Approximate values from a learned model for materials that may not exist (not calculations):

* Li2HfGe2Ru2O11 [Cmc2_1, #36]: ML-DFT (r2SCAN) stiffness coefficient c33 275 GPa
* Zr3Ir2Pt [Fmmm]: ML-DFT (r2SCAN) stiffness coefficient c33 280 GPa
* AcInSi2Sb2 [C2/m]: ML-DFT (r2SCAN) stiffness coefficient c33 87 GPa
* ordered Ta0.5Nb0.5BeZnN3 [Cm, #8]: ML-DFT (r2SCAN) stiffness coefficient c33 296 GPa
* Mg4ZrSc4Co10Pt [P-6m2, #187]: ML-DFT (r2SCAN) stiffness coefficient c33 183 GPa
* BaHf4In3 [Cmme, #67]: ML-DFT (r2SCAN) stiffness coefficient c33 89 GPa
* C14H12Li3Zr2O12 [P-1]: ML-r2SCAN+rVV10 stiffness coefficient c33 51 GPa
* MgLaIr2Mo [Imm2]: ML-DFT (r2SCAN) stiffness coefficient c33 206 GPa
* La8As4Ge3S [R-3m, #166]: ML-DFT (r2SCAN) stiffness coefficient c33 102 GPa
* TbTe4Ag5 [P4/mmm, #123]: ML-DFT (r2SCAN) stiffness coefficient c33 72 GPa
* C14H14CdAl6O3Te2 [C2/c, #15]: ML-r2SCAN+rVV10 stiffness coefficient c33 32 GPa
* Cu2TiSnSe4 [I-42m]: ML-DFT (r2SCAN) stiffness coefficient c33 67 GPa
* SrScAg2Ge2 [P-3m1, #164]: ML-DFT (r2SCAN) stiffness coefficient c33 80 GPa
* YMgInSn [Pmmm, #47]: ML-DFT (r2SCAN) stiffness coefficient c33 102 GPa
* CoRu11O48 [P1, #1]: ML-r2SCAN+U stiffness coefficient c33 35 GPa
* ZrTi4C [C2/c]: ML-DFT (r2SCAN) stiffness coefficient c33 222 GPa
* Sc2Al9Fe14Co24P5 [Pmma, #51]: ML-r2SCAN+rVV10 stiffness coefficient c33 337 GPa
* In15VO24 [Pbam, #55]: ML-r2SCAN+U stiffness coefficient c33 272 GPa
* Pt8In [I4/mmm, #139]: ML-DFT (r2SCAN) stiffness coefficient c33 309 GPa
* Si22H26Br2N2O2 [P-1]: ML-r2SCAN+rVV10 stiffness coefficient c33 25 GPa
* YZrSb [I4/mmm, #139]: ML-DFT (r2SCAN) stiffness coefficient c33 155 GPa
* Sc8B3Ir6Os2Au2 [Immm, #71]: ML-DFT (r2SCAN) stiffness coefficient c33 318 GPa
* Ca2In4RhAuS10 [P2_1/c, #14]: ML-DFT (r2SCAN) stiffness coefficient c33 90 GPa
* Sc4NiSi4 [C2/m, #12]: ML-DFT (r2SCAN) stiffness coefficient c33 227 GPa